| crystal | space group | theory | result |
|---|---|---|---|
| LiCa<sub>5</sub>Ni<sub>24</sub>O<sub>30</sub> | #12 | ML-r²SCAN+U | μ<sub>0M</sub> 0.03 T |
| Cs<sub>3</sub>Al<sub>2</sub>ClO<sub>9</sub> | #63 | ML-r²SCAN | band center of the strongest IR absorption 674 1/cm |